formula & functional & remark & φ$_{Bn}$ [eV] \\
\hline
SnS$_{2}$ monolayer on a Zn (10$\bar{1}$0) electrode & ML-r²SCAN+rVV10 with HSE06 band edges & this method failed a lab check & 0.18 \\
monolayer HfSe2 on Al(100) & ML-r²SCAN+rVV10 with HSE06 band edges & this method failed a lab check & 0.26 \\
BiOI monolayer on a RhTe$_{2}$ electrode & ML-r²SCAN+rVV10 with HSE06 band edges & this method failed a lab check & 0.19 \\
Bi$_{2}$Se$_{3}$ monolayer on an Au (100) electrode & ML-r²SCAN+rVV10 with HSE06 band edges & this method failed a lab check & -0.71 \\
PtTe$_{2}$ monolayer on a Mo (110) electrode & ML-r²SCAN+rVV10 with HSE06 band edges & this method failed a lab check & 1.01 \\
BiOI monolayer on a Fe (110) electrode & ML-r²SCAN+rVV10 with HSE06 band edges & this method failed a lab check & -0.60 \\
monolayer MoSSe (S side down) on HfN(100) & ML-r²SCAN+rVV10 with HSE06 band edges & this method failed a lab check & 0.36 \\
ZrNCl monolayer on a Cu (111) electrode & ML-r²SCAN+rVV10 with HSE06 band edges & this method failed a lab check & 0.20 \\
BiOI monolayer on an In (001) electrode & ML-r²SCAN+rVV10 with HSE06 band edges & this method failed a lab check & -0.42 \\
monolayer α-In2Se3 (tetrahedral In down) on Pd(111) & ML-r²SCAN+rVV10 with HSE06 band edges & this method failed a lab check & 0.61 \\
WS$_{2}$ monolayer on a Cr (110) electrode & ML-r²SCAN+rVV10 with HSE06 band edges & this method failed a lab check & 0.83 \\
MoTe$_{2}$ monolayer on an IrO$_{2}$ (110) electrode & ML-r²SCAN+rVV10 with HSE06 band edges & this method failed a lab check & 1.27 \\
SnSe$_{2}$ monolayer on a NiSi$_{2}$ (110) electrode & ML-r²SCAN+rVV10 with HSE06 band edges & this method failed a lab check & 0.12 \\
MoSi$_{2}$N$_{4}$ monolayer on a CoSi$_{2}$ (110) electrode & ML-r²SCAN+rVV10 with HSE06 band edges & this method failed a lab check & 1.14 \\
WSe$_{2}$ monolayer on a Sb (01$\bar{1}$2) electrode & ML-r²SCAN+rVV10 with HSE06 band edges & this method failed a lab check & 0.75 \\
ZrS$_{3}$ monolayer on a Tl (10$\bar{1}$0) electrode & ML-r²SCAN+rVV10 with HSE06 band edges & this method failed a lab check & 0.05 \\
PdSe$_{2}$ monolayer on a PdTe$_{2}$ electrode & ML-r²SCAN+rVV10 with HSE06 band edges & this method failed a lab check & 1.00 \\
WSSe monolayer (Se side down) on a Pd (100) electrode & ML-r²SCAN+rVV10 with HSE06 band edges & this method failed a lab check & 1.25 \\
α-In$_{2}$Se$_{3}$ monolayer (tetrahedral In down) on a NbS$_{2}$ electrode & ML-r²SCAN+rVV10 with HSE06 band edges & this method failed a lab check & 1.38 \\
PbI$_{2}$ monolayer on a Pd (100) electrode & ML-r²SCAN+rVV10 with HSE06 band edges & this method failed a lab check & 1.00 \\
MoSSe monolayer (S side down) on an Ir (110) electrode & ML-r²SCAN+rVV10 with HSE06 band edges & this method failed a lab check & 0.74 \\
WSSe monolayer (S side down) on an IrTe$_{2}$ electrode & ML-r²SCAN+rVV10 with HSE06 band edges & this method failed a lab check & 0.85 \\
Sb$_{2}$Te$_{3}$ monolayer on a Co (10$\bar{1}$0) electrode & ML-r²SCAN+rVV10 with HSE06 band edges & this method failed a lab check & -0.26 \\
ZrS$_{2}$ monolayer on a TiTe$_{2}$ electrode & ML-r²SCAN+rVV10 with HSE06 band edges & this method failed a lab check & 0.28 \\
monolayer HfSe2 on ZrSiSe & ML-r²SCAN+rVV10 with HSE06 band edges & this method failed a lab check & 0.31 \\
MoSe$_{2}$ monolayer on an IrO$_{2}$ (110) electrode & ML-r²SCAN+rVV10 with HSE06 band edges & this method failed a lab check & 1.53 \\
GeS monolayer on a VSe$_{2}$ electrode & ML-r²SCAN+rVV10 with HSE06 band edges & this method failed a lab check & 1.90 \\
ZrS$_{2}$ monolayer on a Re (10$\bar{1}$0) electrode & ML-r²SCAN+rVV10 with HSE06 band edges & this method failed a lab check & 0.69 \\
α-In$_{2}$Se$_{3}$ monolayer (tetrahedral In down) on an Y (0001) electrode & ML-r²SCAN+rVV10 with HSE06 band edges & this method failed a lab check & 0.39 \\
PtS$_{2}$ monolayer on a TiC (100) electrode & ML-r²SCAN+rVV10 with HSE06 band edges & this method failed a lab check & 0.72 \\
PbI$_{2}$ monolayer on a RhTe$_{2}$ electrode & ML-r²SCAN+rVV10 with HSE06 band edges & this method failed a lab check & 0.78 \\
monolayer InSe on MoSi2(110) & ML-r²SCAN+rVV10 with HSE06 band edges & this method failed a lab check & 0.24 \\